an orthorhombic GaIn₄Sb₅(100) slab in Imm2, No. 44 (from the bulk band edges) was studied in ML-r2SCAN+rVV10, where its ionisation energy equals 4.66 eV. hexagonal KLiBeH₄ in P6₃, No. 173 was studied in ML-DFT-r2SCAN, where its ε∞ equals 2.60. A Sr antisite on the Y site (SrY) in monoclinic Sr₄YO(BO₃)₃ in Cm, No. 8 was studied in ML-DD-RSH-CAM (remark: further charges may be stable), where its trap level Et − Ev (+1/0) equals 1.26 eV. Within ML-DFT-HSE06, Ba3Lu3Nb4N3O13 in P1 is found to have an ε∞ of 4.90. Within ML-r2SCAN+rVV10 with HSE06 band edges, the Ga(010)–1L-SnO interface (remark: this method failed a lab check) is found to have a Schottky barrier to the conduction band of 1.64 eV. amorphous Y0.7Hf0.3O1.65 on GaN was studied in ML-r2SCAN with hybrid band edges (remark: a learned potential made the glass; this method failed a lab check), where its conduction-band offset ΔEc (Y₀.₇Hf₀.₃O₁.₆₅ relative to GaN) equals 1.56 eV. amorphous Si61P20La19 oxide was studied in ML-r2SCAN+rVV10 (remark: a learned potential made the glass), where its per-atom formation energy equals -3.01 eV per atom. Zn2Si in Fm-3m was studied in ML-DFT-r2SCAN, where its ε∞ equals 18.3. Pd5In3 on InGaAs2(001) was studied in ML-DFT-r2SCAN, where its interfacial energy γ equals 0.80 J m⁻². non-crystalline Si₀.₄₄Zr₀.₃₂Al₀.₂₄O₁.₈₈ was studied in ML-r2SCAN+rVV10 (remark: a learned potential made the glass), where its gravimetric density equals 3.44 g/cm^3. tetragonal Sc₆Ta₃Co₄Si₆ in P4/mmm, No. 123 was studied in ML-DFT (LDA), where its compression modulus equals 148 GPa. YPt₂ on a GaP(100) substrate was studied in ML-DFT-r2SCAN, where its interfacial energy γ equals 0.37 J m⁻².